{"compound": "GdSn22SbO48", "space_group": "Cmm2", "method": "ML-DFT-r2SCAN", "remark": "without LO-TO splitting", "highest zone-center phonon [cm-1]": 781}
{"compound": "AgNbP2S6", "space_group": "P63/mmc", "method": "ML-r2SCAN+rVV10", "remark": "without LO-TO splitting", "highest zone-center phonon [cm-1]": 617}
{"compound": "MoZn2YO6", "space_group": "P2_1/c", "method": "ML-r2SCANh", "remark": "without LO-TO splitting", "highest zone-center phonon [cm-1]": 775}
{"compound": "MoGa16Si15O48", "space_group": "P312", "method": "ML-DFT-r2SCAN", "remark": "without LO-TO splitting", "highest zone-center phonon [cm-1]": 1050}
{"compound": "Hf2ON2", "space_group": "P1", "method": "ML-DFT-r2SCAN", "remark": "without LO-TO splitting", "highest zone-center phonon [cm-1]": 785}
{"compound": "V5Ni4", "space_group": "P63/mcm", "method": "ML-DFT-r2SCAN", "remark": "without LO-TO splitting", "highest zone-center phonon [cm-1]": 341}
{"compound": "Sn3Rb6I3BrCl8", "space_group": "C2/m", "method": "ML-r2SCAN+rVV10", "remark": "without LO-TO splitting", "highest zone-center phonon [cm-1]": 215}
{"compound": "Zn18Si3NiO25", "space_group": "Cm", "method": "ML-DFT-r2SCAN", "remark": "without LO-TO splitting", "highest zone-center phonon [cm-1]": 843}
{"compound": "Cr2Fe4Sb2AuS9", "space_group": "Cmm2", "method": "ML-DFT-r2SCAN", "remark": "without LO-TO splitting", "highest zone-center phonon [cm-1]": 392}
{"compound": "Ga2Ba3As4", "space_group": "C2/c", "method": "ML-r2SCAN+rVV10", "remark": "without LO-TO splitting", "highest zone-center phonon [cm-1]": 240}
{"compound": "CoSrP2O7", "space_group": "P2_1/c", "method": "ML-r2SCAN+U", "remark": "without LO-TO splitting", "highest zone-center phonon [cm-1]": 1209}
{"compound": "BiGa2S4", "space_group": "P4/nnc", "method": "ML-r2SCAN+rVV10", "remark": "without LO-TO splitting", "highest zone-center phonon [cm-1]": 402}
{"compound": "Ba6Ge2NF", "space_group": "P2_1/c", "method": "ML-r2SCAN+rVV10", "remark": "without LO-TO splitting", "highest zone-center phonon [cm-1]": 330}
{"compound": "AuYO3", "space_group": "Pbcm", "method": "ML-DFT-r2SCAN", "remark": "without LO-TO splitting", "highest zone-center phonon [cm-1]": 688}
{"compound": "ordered Sc0.25Al0.75N", "space_group": "Cm", "method": "ML-DFT-r2SCAN", "remark": "without LO-TO splitting", "highest zone-center phonon [cm-1]": 754}
{"compound": "MoZr5Se7", "space_group": "Pmna", "method": "ML-r2SCAN+rVV10", "remark": "without LO-TO splitting", "highest zone-center phonon [cm-1]": 279}
{"compound": "TiZr11O24", "space_group": "Pmm2", "method": "ML-r2SCAN+U", "remark": "without LO-TO splitting", "highest zone-center phonon [cm-1]": 751}
{"compound": "Bi4V4Mg4BaO20", "space_group": "P-42_1m", "method": "ML-r2SCAN+U", "remark": "without LO-TO splitting", "highest zone-center phonon [cm-1]": 919}
{"compound": "NaK3P2O7", "space_group": "C222_1", "method": "ML-DFT-r2SCAN", "remark": "without LO-TO splitting", "highest zone-center phonon [cm-1]": 1140}
{"compound": "InCd3AsS3", "space_group": "P3m1", "method": "ML-r2SCAN+rVV10", "remark": "without LO-TO splitting", "highest zone-center phonon [cm-1]": 301}
{"compound": "InLiTeSe", "space_group": "I2_12_12_1", "method": "ML-r2SCAN+rVV10", "remark": "without LO-TO splitting", "highest zone-center phonon [cm-1]": 329}
{"compound": "Er2ZnSe2S2", "space_group": "P1", "method": "ML-DFT-r2SCAN", "remark": "without LO-TO splitting", "highest zone-center phonon [cm-1]": 319}
{"compound": "AlScF6", "space_group": "R-3", "method": "ML-DFT-r2SCAN", "remark": "without LO-TO splitting", "highest zone-center phonon [cm-1]": 663}
{"compound": "S8H16Au2N8Zn", "space_group": "C2/m", "method": "ML-r2SCAN+rVV10", "remark": "without LO-TO splitting", "highest zone-center phonon [cm-1]": 3665}